Y2PtSe4 [P212121], Se on Pt's site by ML-r²SCAN+rVV10 with HSE06 band edges (remark: further charges may be stable) → transition level ε(0/+1) measured from the VBM 0.54 eV
IrZn2 [Imma, no. 74], single Zn ↔ Ir site swap, charge: 0 by ML-r²SCAN → defect formation energy E_form of a closely spaced antisite pair 1.04 eV
Ag2ScSi2 [I4/mmm, no. 139] by ML-r²SCAN → formation enthalpy -0.29 eV/atom
K0.5Na0.5Ta0.25Nb0.75O3/KNb0.75Sb0.25O3 on K0.5Na0.5Ta0.25Nb0.75O3(001) by an ML model of a dielectric-dependent hybrid with spin–orbit coupling (remark: this method failed a lab check) → conduction band offset Ec(KNb0.75Sb0.25O3) − Ec(K0.5Na0.5Ta0.25Nb0.75O3) -0.11 eV